Surrogate-model predictions for real and hypothetical materials (not calculations):

According to ML-r2SCAN meta-GGA, the Bi2GaSe4 (10-14) surface (No. 166) has a specific surface energy of 0.2 J m-2. According to ML-r2SCAN meta-GGA, the CuMn2NiSb2 (1 0 0) surface (No. 216) has a vacuum work function of 4.2 eV. At the ML-r2SCAN meta-GGA level, AgAl4GaO8 (No. 216) (temperature: 300) shows an isotopically pure average lattice thermal conductivity at room temperature (r2SCAN, BTE) of 6 W/m·K. At the ML-r²SCAN+rVV10 level, the interface between Zn (0001) and C-terminated MoC (0001) (remark: this method failed a lab check) shows a separation work of 2.7 J m-2. At the ML-r2SCAN meta-GGA level, La2BN3 (Pmmn) (remark: without LO-TO splitting) shows an ω_max(Γ) of 1282 1/cm. At the ML-G0W0 with spin-orbit coupling level, BeCd2Se3 (No. 44) shows a predicted band gap of 2.4 eV. At the ML-r2SCAN meta-GGA level, Ba3La2Te12Y4 (No. 10) shows a predicted band gap of 1.1 eV. According to ML-r2SCAN meta-GGA, PtScTa4 (No. 97) has a B_0 of 189 GPa. At the ML-r2SCAN meta-GGA level, melt-quenched amorphous Ga31.3In9.3Sc3.5O35.2N20.7 (remark: a learned potential made the glass) shows an E_form of -1.7 eV atom⁻¹. At the ML-r²SCAN+rVV10 level, F7RuSc (No. 4) shows a predicted band gap of 0.6 eV. At the ML-r2SCAN meta-GGA level, Ni3PdZn6 (No. 166) (remark: without LO-TO splitting) shows an ω_max(Γ) of 255 1/cm. According to ML-r2SCAN meta-GGA, LiLuMg2Cd4Te8 (P-3m1) has a r2SCAN-calculated ε_inf of 7.0. According to ML-r²SCAN and r²SCAN+rVV10, CdGe2K4S4Se4Zn (No. 1) has an electronic dielectric constant of 4.4. According to ML-r²SCAN+rVV10 with HSE06 band edges, the interface between Ni (001) and Li2O (110) has a Schottky barrier height for electrons of 3.5 eV. At the ML-r2SCAN meta-GGA level, MnFeC (P4/nmm) shows a shear modulus μ of 108 GPa. At the ML-r2SCAN meta-GGA level, Dy3LaO6 (No. 206) shows a B_0 of 144 GPa.